Learned estimates of DFT results for known or invented materials (not simulated directly):

[ML-DFT-r2SCAN] Y4Sc5Nb5Au2 (P-6m2): estimated band-gap energy = 0.00 eV